These calculated values have been blurred a little, so none is exact

When a complex of substitutional B on the C site and interstitial F at nearest-neighbour separation in 4H-SiC is calculated with approximate HSE06, the CBM-referenced depth of ε(+2/+1) is 2.71 eV.